Rough figures, taken from calculations and perturbed at random

formula	symmetry	system	theory	remark	result
ZrN	Fm-3m	Sn(Zr) diffusing via V(Zr), rock-salt	approximate r2SCAN	-	migration barrier (in all three dimensions) 3.62 eV
Si3N4	-	Sn atom at an interstitial site with charge 0, β-phase	approximate r2SCAN	-	hopping barrier for long-range diffusion (along [0 0 1]) 0.01 eV
HfO2	P21/c	0 state of diffusing Pd interstitials, monoclinic	approximate HSE06	-	migration energy (within the (1 0 0) plane) 2.55 eV
wurtzite AlN	-	Co in interstitial configuration with charge 0, unpaired electrons: 1	approximate r2SCAN	The lowest form's or the saddle's largest moves, in the smaller cell and then in HSE06, add up to over 0.8 Å, so HSE06's value is less sure	migration barrier (within the (0 0 1) plane) 0.84 eV